Surrogate-model predictions

ML-DFT-HSE06 gives a substitutional P impurity complexed with Cr in an interstitial position in c-silicon (remark: shallow levels aren't counted) a transition level above valence band (+2/+1) of 0.57 eV.

estimated DFT-HSE06 predicts that a Li atom occupying a Sn lattice site complexed with H in an interstitial position in rutile tin dioxide (remark: shallow levels aren't counted) has a transition level above valence band (+1/0) of 0.52 eV.

ML-DFT-HSE06 gives Au on Si's site next to interstitial F in zinc-blende SiGe (F-43m) (an ordered alloy) a binding energy (positive if they attract) (Au_Si(0) + F_i(-1) → Au_Si–F_i(-1)) of 0.46 eV.

estimated DFT-HSE06 gives Ni in an interstitial position complexed with Ni in an interstitial position in bixbyite indium(III) oxide (#206) (remark: shallow levels aren't counted) a transition level above valence band (+2/+1) of 2.19 eV.